Surrogate-model predictions

## Im-3m W(110) on Pnma MoGe2(001)
estimated r²SCAN+rVV10 results
work of interfacial separation: 4.27 J/m2

## film of Ti₅Te₄(110) [I4/m] on PdCoO₂(011̄5) [R3̄m]
estimated r²SCAN+rVV10 results
work of interfacial separation: 2.57 J/m2

## film of 6H SiC(0001)B on ZrO₂(111) [Fm3̄m]
estimated r²SCAN+rVV10 results
work of interfacial separation: 2.51 J/m2

## P63/mmc V2GaC(0001) on Cmcm TiSi2(010)
estimated r²SCAN+rVV10 results
work of interfacial separation: 4.96 J/m2

## P63/mmc Ti2AlN(0001) on Fd-3m LaRh2(111)
estimated r²SCAN+rVV10 results
work of interfacial separation: 3.15 J/m2

## film of Co₂Si(101) [Pnma] on NdGa₂(0001) [P6/mmm]
estimated r²SCAN+rVV10 results
work of interfacial separation: 3.67 J/m2

## film of TbMg(100) [Pm3̄m] on Zr₅Te₄(110) [I4/m]
estimated r²SCAN+rVV10 results
work of interfacial separation: 1.83 J/m2

## film of CrB(111) [Cmcm] on MoP(0001) [P6̄m2]
estimated r²SCAN+rVV10 results
work of interfacial separation: 5.27 J/m2